{"compound": "PdRuGa", "space_group": "P-62m, No. 189", "method": "ML-r2SCAN", "predicted band-gap energy [eV]": 0.00}
{"compound": "AgTe2S", "space_group": "Cm, No. 8", "method": "ML-r2SCAN", "bulk resistivity at room temperature [uOhm cm]": 64}
{"compound": "Sr2TbMoO6", "space_group": "C2/m, No. 12", "method": "ML-r2SCAN+U", "G-modulus [GPa]": 59}
{"compound": "La16Sn3As9", "space_group": "R-3m", "system": "(0001) surface", "method": "ML-r2SCAN+D4", "workfunction [eV]": 2.83}
{"compound": "PuCoSb", "space_group": "F-43m, No. 216", "system": "Ni substituting for Co", "method": "ML-r2SCAN with HSE06 band edges", "remark": "further charges may be stable", "transition level ε(0/-) measured from the VBM [eV]": 0.43}
{"compound": "CeAgF5", "space_group": "C2/c", "system": "Ti on Ce's site, in the growth that favours it most", "method": "ML-r2SCAN with HSE06 band edges", "remark": "further charges may be stable", "formation energy ΔEf with the Fermi level at the center of the bandgap [eV]": 1.50}
{"compound": "ordered Bi2Se1.5S1.5", "space_group": "Pmc21, No. 26", "system": "S and Se on each other's sites, charge: 0", "method": "ML-r2SCAN+rVV10", "site-exchange energy for two neighboring atoms [eV]": 0.02}
{"compound": "1L SnSe/Au(110) interface", "method": "ML-r2SCAN+rVV10", "unrelaxed work of separation W_sep [J m-2]": 1.10}